Properties predicted by machine learning for possibly hypothetical materials (not simulated directly)

crystal & symmetry & system & method & remark & result \\
\hline
BaBeCl4 & Pnma & (301) surface, from the bulk band edges & ML-r²SCAN & - & E$_{vac}$ − E$_{VBM}$ 8.01 eV \\
tetragonal Tl$_3$YAc$_2$S$_6$ & I4/mmm & - & ML-r2SCAN+rVV10 & - & average electron effective mass 0.60 m0 \\
YAlO$_3$ (110) (Pnma)/Nb$_2$AlC (10$\bar{1}$0) (P6$_3$/mmc), fit 4 & - & - & ML-r2SCAN+rVV10 & this method failed a lab check & work of separation 1.52 J/m² \\
CaPt on amorphous ZrO2 with 7 O/nm² between them & - & - & ML-r²SCAN & a learned potential made the glass; this method failed a lab check & effective work function of the metal on the dielectric 4.08 eV \\
tetragonal Cs$_2$NaCaH$_5$ & I$\bar{4}$ & - & ML-r2SCAN+rVV10 & - & formation energy -0.38 eV per atom \\
rhombohedral VRh$_2$N & R3m & - & ML-r²SCAN & - & estimated electronic band gap 0.00 eV \\
Pm-3m Pd3Sn(110) on Pnma SrCO3(001), fit 4 & - & - & ML-r2SCAN+rVV10 & this method failed a lab check & work of separation 0.84 J/m² \\
monoclinic YScSe$_3$ & C2/m & Ru$_{\mathrm{Sc}}$ & ML-HSE06 & further charges may be stable & (0/−1) charge transition level above the VBM 0.99 eV \\
NdS (100) (Fm$\bar{3}$m)/BaSnO$_3$ (100) (Pm$\bar{3}$m) & - & - & ML-r2SCAN+rVV10 with HSE06 band edges & this method failed a lab check; 4f levels left out & n-type Schottky barrier height -0.88 eV \\
monoclinic YGaMoO$_6$ & P2$_1$/c & - & ML-r2SCAN+rVV10 & without LO-TO splitting & highest optical phonon frequency at Γ 868 cm-1 \\
tetragonal InVO$_4$ (indium vanadate) & I4$_1$/a & vanadium self-interstitial & ML-r2SCAN with HSE06 band edges & further charges may be stable & (+1/0) charge transition level above the VBM 2.91 eV \\
cubic Sc$_3$InO & Pm$\bar{3}$m & O diffusing interstitially, path: the easiest & ML-r2SCAN on a learned potential's paths & - & diffusion energy barrier 1.41 eV \\
bilayer Ti2BiTe2 & - & - & ML-r2SCAN+rVV10 & this method failed a lab check & work of separation 0.376 J/m² \\
2L-TaTe$_2$ & - & - & ML-r2SCAN+rVV10 & this method failed a lab check & work of separation 0.413 J/m² \\
junction between In$_x$Ga$_{1-x}$As (x = 0.0625) and Zn$_{0.5625}$Cd$_{0.4375}$Se$_{0.625}$Te$_{0.375}$ on a (001) GaAs substrate & - & - & ML-HSE06 with spin–orbit coupling & this method failed a lab check & valence band step from Zn$_{0.5625}$Cd$_{0.4375}$Se$_{0.625}$Te$_{0.375}$ to In$_{0.0625}$Ga$_{0.9375}$As 0.15 eV \\
amorphous Se66Te21Zr13 oxynitride with 59% N & - & - & ML-r²SCAN & a learned potential made the glass & static relative permittivity 13.9 \\
silver-tellurium glass (17 at.% Ag and 83 at.% Te) & - & - & ML-r2SCAN+rVV10 & a learned potential made the glass & ΔE$_{form}$ 0.09 eV per atom \\
Os (0001)–rutile-type GeO$_2$ (101) interface & - & - & ML-r2SCAN+rVV10 with HSE06 band edges & - & n-type Schottky barrier height 1.03 eV \\
YZn contact on β-Ga$_2$O$_3$ (100) & - & - & ML-r2SCAN with HSE06 band edges & this method failed a lab check & n-type Schottky barrier height 0.03 eV \\
monoclinic Cr$_2$Si$_2$O$_7$ & P2$_1$/c & Cr vacancy migration, ion charge: 3, path: the easiest & ML-r2SCAN on a learned potential's paths & - & diffusion energy barrier 2.97 eV \\
orthorhombic LaNi$_2$Sn & Pmma & - & ML-r²SCAN & - & ħω_p 3.60 eV \\
(11$\bar{2}$1)-oriented hexagonal ZrReGa surface & P$\bar{6}$2m & - & ML-RPBE & - & ΔE_C (RPBE) 1.05 eV \\
cubic Ca$_6$Al$_7$O$_{16}$ (C12A7 electride) & I$\bar{4}$3d & - & ML-r²SCAN & - & direction-averaged coefficient of linear thermal expansion (CLTE) at room temperature 6.1 ×10⁻⁶ K⁻¹ \\
trigonal CaMg$_2$Si$_{19}$As$_6$ & P$\bar{3}$m1 & - & ML-r²SCAN & - & electronic dielectric permittivity ε$_{el}$ (r2SCAN meta-GGA) 11.1 \\